Estimated by a model fitted to DFT

Compound & Symmetry & System & Functional & Result \\
\hline
anatase titania & - & silicon hopping between interstitial positions, q = +2 & ML-r2SCAN & migration barrier 1.26 eV \\
wurtzite GaN & P63mc & Hf on Ga's site next to Li on Ga's site & ML-estimated HSE06 & Eb ((Hf_Ga-Li_Ga)⁺ from Hf_Ga⁺ + Li_Ga⁰, isolated defects minus complex) 0.29 eV \\